Ga0.6875In0.3125N–AlN heterointerface, strained to Al0.75Ga0.25N (10−10) by ML-HSE06+SOC (remark: this method failed a lab check) => valence band step from AlN to In0.3125Ga0.6875N 1.22 eV